Values estimated by a neural network for materials that may not exist (not calculations):

Q: What does ML-r2SCAN+rVV10 with HSE06 band edges give for Te on the Hg site (Te(Hg)) in Hg1 Te2 Zn1 (P-4m2, tetragonal) (in the growth that favours it most) (remark: further charges may be stable)?
A: The formation energy with Fermi level in mid gap is 1.36 eV.

Q: What does ML-r2SCAN+rVV10 give for amorphous Ta32Hf28Si23Y17 oxide (remark: a learned potential made the glass)?
A: The formation energy is -3.33 eV/atom.